triclinic O20H24N2 [P-1]
functional: ML-r2SCAN+rVV10
stiffness coefficient c13: 18 GPa

Nb2Ni2Al [Cmmm]
functional: ML-DFT (r2SCAN)
stiffness coefficient c13: 141 GPa

monoclinic strontium orthogermanate (Sr2GeO4) [P21/m]
functional: ML-DFT (r2SCAN)
stiffness coefficient c13: 46 GPa

rhombohedral Au4MnTi3 [R-3m]
functional: ML-DFT (r2SCAN)
stiffness coefficient c13: 97 GPa

orthorhombic SnAl3Sc5C5 [I212121]
functional: ML-DFT (r2SCAN)
stiffness coefficient c13: 64 GPa

orthorhombic AlGaAg2 [Pmm2]
functional: ML-DFT (r2SCAN)
stiffness coefficient c13: 72 GPa

tetragonal Ga2Mg2O3S2 [P4/nbm]
functional: ML-r2SCAN+rVV10
stiffness coefficient c13: 37 GPa

tetragonal Pd5Sc2As2 [P4/mmm]
functional: ML-DFT (r2SCAN)
stiffness coefficient c13: 121 GPa

Y3Mn2Mg7 [R-3m]
functional: ML-DFT (r2SCAN)
stiffness coefficient c13: 23 GPa

RbHfAsS [Pmmn]
functional: ML-DFT (r2SCAN)
stiffness coefficient c13: 25 GPa

C16H12N2O4PbS [P-1]
functional: ML-r2SCAN+rVV10
stiffness coefficient c13: 13 GPa

monoclinic AlSr4Ge3 [C2/m]
functional: ML-DFT (r2SCAN)
stiffness coefficient c13: 17 GPa

tetragonal PtSr2O4 [I4/mmm]
functional: ML-DFT (r2SCAN)
stiffness coefficient c13: 74 GPa

orthorhombic Co4RuZr [Cmcm]
functional: ML-DFT (r2SCAN)
stiffness coefficient c13: 139 GPa

SrV2SnSb [P4/nmm]
functional: ML-DFT (r2SCAN)
stiffness coefficient c13: 38 GPa

tetragonal Zn4As5P [P4/n]
functional: ML-DFT (r2SCAN)
stiffness coefficient c13: 41 GPa

monoclinic Ge12H9LaCl2O8 [Cc]
functional: ML-r2SCAN+rVV10
stiffness coefficient c13: 13 GPa

orthorhombic Si3Zn3Ga2 [Pmmm]
functional: ML-DFT (r2SCAN)
stiffness coefficient c13: 54 GPa

tetragonal PdAlLa2 [P4/mmm]
functional: ML-DFT (r2SCAN)
stiffness coefficient c13: 48 GPa

orthorhombic PaInO4 [Pnc2]
functional: ML-DFT (r2SCAN)
stiffness coefficient c13: 119 GPa

Pd4As [P-421c]
functional: ML-DFT (r2SCAN)
stiffness coefficient c13: 137 GPa

trigonal U2PFe2 [P-3m1]
functional: ML-DFT (r2SCAN)
stiffness coefficient c13: 73 GPa

orthorhombic Ag2BaOSi [Imm2]
functional: ML-DFT (r2SCAN)
stiffness coefficient c13: 53 GPa

BaNa4ZnCo2Ag [P-1]
functional: ML-DFT (r2SCAN)
stiffness coefficient c13: 12 GPa